Surrogate-model predictions (not simulated directly)

[ML-r2SCAN shifted to the HSE06 gap] MgNa4O3 (Cc): birefringence at 589 nm = 0.0207